Machine-learned estimates follow: all values approximate what the named method would give, and none is a calculation or measurement. Some random noise has been added.

The energy of segregation (dopant at the optimal interface site minus dopant in the semiconductor) that ML-predicted DFT-r2SCAN assigns to interstitial H placed at the Ti3Rh5-on-silicon(111) interface (remark: an idealized interface) is -0.89 eV.
For a system consisting of one Ag atom in an interstitial position sitting between the HfSn (relaxed from COD 2310242) film and the germanium(001) surface (remark: an idealized interface), the ML-predicted DFT-r2SCAN interface segregation energy is -2.4 eV.
In ML-predicted DFT-r2SCAN, the energy of segregation (dopant at the optimal interface site minus dopant in the semiconductor) associated with C substituting for Si located at the silicon(001)/Ga0.7La0.3O1.5 boundary (remark: an idealized interface; a learned potential made the glass) is about -0.88 eV.
The segregation energy (minimum dopant energy over interface sites minus its energy within the semiconductor) obtained with ML-predicted DFT-r2SCAN for substitutional Ge on the Si site at the boundary between silicon(110) and a film of gadolinium disilicide (ThSi2 type) (remark: an idealized interface) is 0.1 eV.
Result for substitutional Al where Sc0.9Al0.1O1.5 meets silicon(001) (remark: an idealized interface; a learned potential made the glass), ML-predicted DFT-r2SCAN level, interface segregation energy (referenced to the dopant inside the semiconductor, negative if the best interface site attracts it): about -0.97 eV.
For the segregation energy (best interface site versus semiconductor bulk, negative values favour pile-up) for a single Li interstitial in the interfacial region of Y0.8Al0.2O1.5/silicon(001) (remark: an idealized interface; a learned potential made the glass), the ML-predicted DFT-r2SCAN value is about -1.6 eV.
Evaluating the bulk-to-interface transfer energy (dopant energy at the best interface site minus that in the semiconductor) for interstitial S at the interface of V3Ge (relaxed from COD 1538974) on silicon(001) (remark: an idealized interface) with ML-predicted DFT-r2SCAN gives about -0.3 eV.
The ML-predicted DFT-r2SCAN value of the dopant segregation energy (positive if the dopant prefers the semiconductor interior to every interface site) for one F atom in an interstitial position at an interface site in the dinickel silicide/germanium(111) stack (remark: an idealized interface) is -1.1 eV.
With exchange and correlation described by ML-predicted DFT-r2SCAN, the best-site segregation energy for an interface between TiIr3 (relaxed from COD 1523588) and silicon(001) containing the Mn interstitial (remark: an idealized interface) is -2.6 eV.
The ML-predicted DFT-r2SCAN prediction for the best-site segregation energy of an interface between IrSn and germanium(001) containing an extra W atom between lattice sites (remark: an idealized interface) is -3.0 eV.
In this work, the bulk-to-interface transfer energy (dopant energy at the best interface site minus that in the semiconductor) for a substitutional Ga atom at the niobium (bcc)/silicon(110) interface (remark: an idealized interface) at the ML-predicted DFT-r2SCAN level is -1.0 eV.
We report the ML-predicted DFT-r2SCAN segregation energy per dopant atom for an extra Zn atom between lattice sites sitting between the lanthanum film and the silicon(110) surface (remark: an idealized interface) as -2.2 eV.
Method: ML-predicted DFT-r2SCAN; property: interfacial segregation energy; structure: B at a site normally held by Si at the interface of SiGe3(001) with an overlayer of Y0.9Hf0.1O1.55 (remark: an idealized interface; a learned potential made the glass); value: -0.8 eV.
